Calculated results with some random noise added

Within approximate HSE06, a nearest-neighbor pair of yttrium on the hafnium site and a lanthanum atom occupying a hafnium site in polar orthorhombic HfO2 (remark: the host may rearrange around La_Hf–Y_Hf(+1)) is found to have a ε(+1/0) − E_V of 0.48 eV.

Within approximate HSE06, an extra, interstitial O atom beside a C_Si substitution in alpha-quartz SiO2 (space group P3221) (remark: the host may rearrange around C_Si–O_i(+2)) is found to have a ε(+2/+1) above the valence band maximum of 0.26 eV.